Estimates for ideal, clean interfaces

[ML-r2SCAN+rVV10] ZnO(101̄0)/Nb₂O₅(111) interface: work of separation (WoS) = 1.1 J m⁻²
[ML-r2SCAN+rVV10] ZrAl₃(001)/YbPd(111) interface: work of separation (WoS) = 3.4 J m⁻²
[ML-r2SCAN+rVV10] Zr₅Al₃C(101̄0)/HfIr₃(100) interface: work of separation (WoS) = 5.9 J m⁻²
[ML-r2SCAN+rVV10] PtGe₂(110)/Pb₂ZrTiO₆(100) [perovskite (110)] interface (remark: this method failed a lab check: work of separation): work of separation (WoS) = 1.3 J m⁻²
[ML-r2SCAN+rVV10] P21/m Ta2Se3(10-1) on Pm-3n V3Si(100): work of separation (WoS) = 1.8 J m⁻²
[ML-r2SCAN+rVV10] Co₂Si(001)/Mo₅Si₃(110) interface: work of separation (WoS) = 4.2 J m⁻²
[ML-r2SCAN+rVV10] Mg(0001)–LaScO₃(001) interface (remark: this method failed a lab check: a work of adhesion's change between two substrates): interfacial cleavage energy = 1 J m⁻²
[ML-r2SCAN+rVV10] AgMg(110)–CaO(001) interface (remark: this method failed a lab check: a work of adhesion's change between two substrates): interfacial cleavage energy = 0.7 J m⁻²
[ML-r2SCAN+rVV10] CdZnTe₂(100) [zincblende (110)]/rhombohedral LaAlO₃(101̄4) interface: work of separation (WoS) = 0.6 J m⁻²
[ML-r2SCAN+rVV10] NiS(022̄1)/MoP₂(111) interface: work of separation (WoS) = 2 J m⁻²
[ML-r2SCAN+rVV10] C2/m CuAl(10-1) on R-3m TlErS2(0001) (remark: this method failed a lab check: work of separation): work of separation (WoS) = 0.6 J m⁻²
[ML-r2SCAN+rVV10] FeRh(100)/SiSe₂(010) interface (remark: this method failed a lab check: work of separation): work of separation (WoS) = 1.9 J m⁻²
[ML-r2SCAN+rVV10] Co₂Al₉(101)/ThIr₅(101̄0) interface: work of separation (WoS) = 4.4 J m⁻²
[ML-r2SCAN+rVV10] monoclinic MoO₂(101̄)/ScPO₄(110) interface (remark: this method failed a lab check: work of separation): work of separation (WoS) = 0.9 J m⁻²
[ML-r2SCAN+rVV10] TiAl₃(001)/PtIn₂(110) interface: work of separation (WoS) = 2.5 J m⁻²
[ML-r2SCAN+rVV10] Pm-3m TbZn(110) on Cmcm TiSi2(021): work of separation (WoS) = 2.8 J m⁻²